Approximate values: calculated results with some random noise added.

Within the approximate DFT-r2SCAN approximation, the segregation energy (from the interior of Si) for sulfur occupying Ge or Si lattice sites at the interface of germanium on (110)-oriented silicon (0.8×10¹⁴ cm⁻²) takes the value -0.2 eV.
The approximate HSE06+SOC shift of the electron barrier for Sn for Si in plane 1 (site 1, with 2 Ti and 5 Si as neighbours) at a contact of amorphous Ti0.62Si0.38 on Si, sample 2 is 0.08 eV.
Method: approximate DFT-HSE06; property: transition level below conduction band (-2/-4); structure: a defect pair of a tungsten-for-hafnium substitution and an yttrium-for-hafnium substitution in ZrHfO4 (Pc, no. 7, alloy with ordered site occupancy) (remark: some electrons of W_Hf–Y_Hf(-4) may be the host's own); value: about 0.76 eV.
Using approximate DFT-r2SCAN, we find that the migration barrier (in all three dimensions) for molybdenum-vacancy-assisted migration of molybdenum-site zirconium in bcc Mo (Im-3m, no. 229) is 1.1 eV.
We report the approximate DFT-r2SCAN segregation energy (from the interior of GaN) for bismuth occupying the nitrogen site at the boundary between the Al0.25Ga0.75N layer and the underlying GaN(0001) (0.95×10¹⁴ cm⁻²) as about -0.06 eV.
Checked the approximate DFT-r2SCAN transition level above valence band (+1/0) for a defect pair of a tin-for-silicon substitution and lithium in an interstitial position in α-quartz SiO2 and got 3.58 eV.
We consider a defect pair of a germanium-for-aluminum substitution and a silicon-for-aluminum substitution in wurtzite AlN (P6_3mc, no. 186), for which the approximate DFT-HSE06 metastable transition level below conduction band (+1/0) is about 2.0 eV.
